According to ML-r²SCAN, Nb3Bi2N3O18 [P21/c] has an E_form of -1.57 eV atom⁻¹.
At the ML-HSE06+D3 level, Mg6AsAuSe3S5 [I-42d] shows an E_form of -1.13 eV atom⁻¹.
According to ML-r²SCAN, AsNa2O8ScU [Ibca, orthorhombic] has an E_form of -2.70 eV atom⁻¹.
At the ML-HSE level, Sc4AlAs3 (scandium aluminum arsenide) [P63/mmc, hexagonal] shows an E_form of -1.20 eV atom⁻¹.